ML-r2SCAN+rVV10 gives a (001)-oriented surface of Y2Hf3Sc2Sn5Ge [Pnma, no. 62] a WF of 3.67 eV.

ML-r2SCAN gives Ni and Hf on each other's sites in HfNiGe [F-43m, no. 216] (charge: 0) a formation energy of a pair of neighbouring anti-site defects of 5.40 eV.

ML-r2SCAN with HSE06 band edges predicts that Er on a GaN(0001) substrate (remark: this method failed a lab check; 4f levels left out) has an n-type barrier height of 1.18 eV.

ML-HSE06 with spin–orbit coupling predicts that In0.3125Al0.5625Ga0.125P/Al0.875Ga0.125As0.875Sb0.125, (001) orientation, at the in-plane lattice constant of GaAs (remark: this method failed a lab check) has a CBO (Al0.875Ga0.125As0.875Sb0.125 relative to In0.3125Al0.5625Ga0.125P) of 0.11 eV.

ML-r2SCAN predicts that Pt2TiO6 [Ama2] (temperature: 300) has a direction-averaged phonon thermal conductivity of the isotopically pure crystal at 300 K from the Boltzmann transport equation with r2SCAN of 27.0 W/(m·K).

ML-r2SCAN gives Sr2NdSb3O11 [Pn-3, no. 201] an incompressibility of 133 GPa.

ML-HSE06 predicts that B6PoO12 [R-3, no. 148] has an ε_∞ of 2.91.

ML-r2SCAN+rVV10 gives a (1-12)-oriented surface of C17H12BrClN2O [P-1, no. 2] an ionization potential of 5.56 eV.